Estimated by a model fitted to DFT

According to surrogate r2SCAN+rVV10, Cs2O (0001) on top of CaZn2As2 (0001) has an interfacial work of separation of 0.38 J/m².

According to surrogate r2SCAN+rVV10, Pt3Ge (211) on top of AlInN2 (010) [wurtzite (10-10)] (remark: this method failed a lab check: work of separation) has an interfacial work of separation of 2.62 J/m².